Predictions of a model fitted to DFT for materials that may not exist (not calculations):

monoclinic Sr₄Pu₃ZrN₈ in P2/c was studied in ML-r2SCAN meta-GGA, where its total DOS at the Fermi energy equals 0.06 per eV per atom.
Within ML-r2SCAN, of the electrons alone, at long wavelengths, rhombohedral Ca₂La₂NbCoO₉ in R3̄ is found to have a linear birefringence of 0.05.
trigonal K₃Li₃I₂NF in P3̄m1 was studied in ML-r2SCAN shifted to the HSE06 gap, where its static index of refraction (electronic only) equals 1.8.
Within ML-r2SCAN+U+rVV10 shifted to the HSE06 gap, monoclinic Ca₂MgMo₃F₁₈ in C2/m is found to have an index of refraction n for 589 nm light of 1.6.
Within ML-r2SCAN meta-GGA, tetragonal MgPPd₄Zn₂ in P4/mmm is found to have a total DOS at the Fermi energy of 0.36 per eV per atom.
triclinic Na₂SrP₂O₇ in P1̄ was studied in ML-r2SCAN shifted to the HSE06 gap with spin–orbit coupling, where its lowest photon energy with direct absorption coefficient α_dir ≥ 1 μm⁻¹ equals 7.3 eV.
Within ML-r2SCAN meta-GGA, Na3La4Nb3Cd2O17 in P-4 is found to have a mass-specific isochoric heat capacity at 298 K of 0.42 kJ/(kg K).
monoclinic Ca₄Mg₆Nb₁₀Co₆C₉ in C2/m was studied in ML-r2SCAN meta-GGA, where its elastic constant C44 equals 46 GPa.
RhPdSb4 in P21/c was studied in ML-r2SCAN meta-GGA, where its interband contribution to ε2 at 3 eV equals 20.
The (100) facet of orthorhombic BaZnO₂ in Pna2₁ (from the bulk band edges) was studied in ML-HSE06 hybrid DFT, where its electron affinity (EA) equals 1.4 eV.
Within ML-r2SCAN+rVV10, monoclinic KCaVS₄ in P2₁/m is found to have a D_calc of 2.5 g/cm³.
Si0.75Ge0.25/Si0.875Ge0.0625Sn0.0625 on Si0.65625Ge0.34375(001) was studied in ML-HSE06 with spin–orbit coupling, where its estimated bandgap of Si₀.₈₇₅Ge₀.₀₆₂₅Sn₀.₀₆₂₅ equals 0.9 eV.
Interstitial H in orthorhombic Tm₃Al₂Ga₅Te₅S₂ in Pnma (optimal growth conditions for forming the defect) was studied in ML-r2SCAN+rVV10 with HSE06 band edges (remark: further charges may be stable), where its defect formation energy ΔHD,q (q = -1, EF = EV) equals 1.8 eV.
monoclinic YTaO₄ in P2/c (300 K) was studied in ML-r2SCAN meta-GGA, where its constant-volume volumetric heat capacity ρc_v equals 2.6 MJ/(m³ K).
Within ML-r2SCAN+rVV10, rhombohedral Zr₄C₂Cl in R3̄m is found to have a ⟨ε2^inter⟩ (800–2500 nm) of 31.
Within ML-r2SCAN meta-GGA, orthorhombic YNiCo₂ in Cmmm is found to have an interband contribution to ε2 at 2 eV of 23.
Within ML-r2SCAN shifted to the HSE06 gap, trigonal K₃Tl(TeO₄)₂ in P3̄m1 is found to have a refractive index at 589 nm for light polarized along c of 1.8.
Within ML-r2SCAN meta-GGA, RbCoPaTe3 in Cmcm is found to have an ωp,max of 1.5 eV.
monoclinic Hg₅F₂O₁₀ in P2₁/c was studied in ML-r2SCAN+rVV10, where its universal anisotropic index equals 2.4.
Within ML-HSE06 hybrid DFT, RaBON in R-3c is found to have an estimated smallest direct band-gap energy Eg,dir of 3.9 eV.
Within ML-r2SCAN meta-GGA, tetragonal Zr₂PdAs₄ in P4̄m2 is found to have a transverse contraction ratio of 0.32.
orthorhombic SrBe₂AsP in Pnnm was studied in ML-HSE06 hybrid DFT, where its estimated smallest direct band-gap energy Eg,dir equals 1.2 eV.
Within ML-r2SCAN meta-GGA, hexagonal Er₂Co₂I in P6₃/mmc is found to have an interband contribution to ε2 at 3 eV of 12.
Within ML-r2SCAN meta-GGA, monoclinic Sr₃CoIn in C2/m is found to have a R(550 nm) of 52 %.